At the ML-HSE06 level, Li3SnGe2TeSe2S3 (space group P21/c) shows an electronic permittivity of 6.3.
At the ML-r2SCAN+rVV10 level, monoclinic In2TlF7 (space group C2/m) shows an estimated band gap of 4.1 eV.
According to ML-r²SCAN, the ScNiGa2–Si (100) interface has an interface energy of 0.7 J/m².
According to ML-r2SCAN+rVV10, the (100) facet of monoclinic C17H15NS (space group P2_1) has an ionization potential of 4.9 eV.
At the ML-r2SCAN+rVV10 level, monolayer BiOCl on Cd(0001) shows a unrelaxed work of separation of 0.3 J/m².
At the ML-r2SCAN+rVV10 level, amorphous Pb60Cu40 oxide (remark: a learned potential made the glass) shows a density of 7.6 g/cm³.
According to an ML model of the study of adsorption in HSE06 (starting from r2SCAN's structures), the (111) facet of cubic ZnPt2Hf (space group Fm-3m) has an adsorption energy of S by HSE06 of -1.5 eV.
At the ML-r2SCAN+rVV10 level, Nb (110)/KBr (110) (remark: this method failed a lab check) shows a work of separation of 0.5 J/m².
At the ML-r2SCAN+rVV10 with HSE06 band edges level, Ba3MgNb2O9 (11-20) [P-3m1] on top of Lu2SiO5 (10-1) [C2/c] shows a valence offset (film less substrate) of 0.3 eV.
At the ML-r²SCAN level, glassy Cu73Fe27 (at.%) (remark: a learned potential made the glass) shows a density of 8.5 g/cm³.
According to ML-r2SCAN+rVV10, monoclinic USc2Cs2S6 (space group C2/m) (evaluated at temperature T = 300 K) has an isotopically pure lattice thermal conductivity of 2.2 W/(m K).
According to ML-r²SCAN, Sc2Pd9Bi (space group P4/mmm) has a formation energy of -0.7 eV/atom.
According to ML-rev-vdW-DF2, monoclinic PdAl6O10F2 (space group C2/m) has an estimated band gap of 1.4 eV.
According to ML-HSE06, Nd21V2C2O35 (space group P1) (remark: 4f levels left out) has an estimated band gap of 2.3 eV.
At the ML-r2SCAN+rVV10 with HSE06 band edges level, Sb (01-12)/single-layer SnSe2 (remark: this method failed a lab check) shows an electron barrier of 0.1 eV.
At the ML-r2SCAN with HSE06's shift level, amorphous Si75Al25 oxynitride with 62% N (remark: a learned potential made the glass; this method failed a lab check) shows an estimated Tauc gap of 5.0 eV.